Output of a DFT surrogate for real and hypothetical materials.

At the ML-r2SCAN+rVV10 with HSE06 band edges level, R3m NiS(11-20) on P21/m ZrSe3(001) (remark: this method failed a lab check) shows an n-type Schottky barrier of 0.38 eV.

According to ML-r²SCAN, Ti2Sb3 (P4/m) has a ΔEf of -0.43 eV atom⁻¹.

At the ML-HSE06 with spin–orbit coupling level, the junction between Ge0.875Sn0.125 and Si0.6875Ge0.28125Sn0.03125, (110) orientation, at the in-plane lattice constant of Si (remark: this method failed a lab check) shows a VBO (Ge0.875Sn0.125 − Si0.6875Ge0.28125Sn0.03125) of 0.92 eV.

At the ML-r2SCAN+U on a learned potential's paths level, O vacancy diffusion in C8H4O4Sn (C2) (ion charge: -2, path: the easiest) shows an E_mig of 0.97 eV.

According to ML-DD-RSH-CAM, a H interstitial in PtGeSe (Pca21) (remark: further charges may be stable) has a (0/+) level relative to the valence band maximum of 0.75 eV.

At the ML-r²SCAN level, LuF3 (R-3c) shows an isotropic average of the lattice thermal conductivity tensor at 300 K without isotopic disorder (phonon Boltzmann equation, r2SCAN meta-GGA) of 3.23 W/mK.

At the ML-r2SCAN+rVV10 level, a-B–Si–O–N (24.3 at.% B, 18.3 at.% Si, 26.4 at.% O and 31 at.% N) (remark: a learned potential made the glass) shows an energy of formation of -1.69 eV atom⁻¹.

At the ML-HSE level, an In-for-Sn substitution in SnB4O7 (Pmn21) (remark: further charges may be stable) shows a (0/+) level relative to the valence band maximum of 1.32 eV.

At the ML-HSE level, KTlGeSeS2 (P-1) shows an ε∞ of 5.08.

According to ML-GGA-PBEsol, LaYC3 (P-4m2) has an electron-phonon resistivity at 300 K of 40.3 μΩ cm.

According to ML-r2SCAN+rVV10, ML MoSSe (S side down) on a NbS2 electrode has a Wad (unrelaxed) of 0.34 J m⁻².

According to ML-r2SCAN with HSE06 band edges, the NiAl–Ge(111) interface (remark: this method failed a lab check) has an n-type Schottky barrier of 0.56 eV.